Estimates, from a fitted model

For each compound: ML-estimated band gap [eV]; ML-estimated static dielectric constant; ML-estimated enthalpy of formation from the elements [eV/atom]; ML-estimated room-temperature thermal conductivity [W/(m K)]
CsZnFeI5 = 2.9, 6.2, -0.90, 0.63
Gd5NO10 = 3.7, 17, -3.26, 2.20
Rb2Lu2Ti3O10 = 3.4, 49, -3.28, 1.71
KIn5S8 = 2.2, 15, -0.87, 1.66
Na6As2H2O9 = 4.8, 6.8, -1.81, 2.05
Dy4Ti(SO)4 = 1.0, 26, -3.03, 1.73
Rb1.66Fe4.25Ti3.75O16 = 1.9, 20, -2.45, 2.88
GdAl3B4S12 = 3.3, 10, -1.06, 1.85
LiSbSe2O8 = 4.1, 10, -1.22, 2.24
Cs2VCuSe4 = 1.4, 8, -1.00, 0.77
KYTi2SiO8 = 3.7, 34, -3.28, 1.74
TlFKSe3 = 1.9, 16, -0.95, 0.54
Na2MnSn2Se6 = 1.6, 12, -0.74, 0.94
Hg0.9Cu0.1S = 1.2, 21, -0.24, 0.82
La2TiFeO6 = 0.71, 29, -3.23, 2.37
Ga2Se0.32Te2.68 = 1.2, 13, -0.56, 1.69
CaTa2V2O11 = 2.6, 21, -2.88, 2.69
Li1.7Cs0.3ZrTeO6 = 4.0, 19, -2.38, 3.20
Sb1.8As0.2O3 = 3.3, 16, -1.45, 1.45
Nb0.2SePb0.8 = 0.69, 62, -0.56, 0.87
Ta2FeSiS4 (Pc) = 0.51, 20, -0.96, 2.82
CsGd7O11 = 5.2, 19, -3.62, 2.05
Na2In1.92Ga0.08GeSe6 = 2.5, 9, -0.79, 0.93
Ba2CuMoO6 = 2.0, 23, -2.43, 2.31
CsLaZnS3 = 3.5, 11, -1.79, 0.92
NaGe3O3 = 2.8, 10, -1.39, 2.12
CsAg4PS5 = 2.5, 9, -0.49, 0.229
EuLi0.7Na0.3PSe4 (Ama2) = 2.0, 11, -1.11, 1.04
Ge2SbPtS2F5 = 2.7, 10, -1.60, 1.19
Ba(KS)2 = 3.5, 9, -1.75, 2.44
Fe2BAs3O12 = 3.1, 9, -1.66, 4.63
Na3AlN2 = 2.1, 12, -0.61, 4.16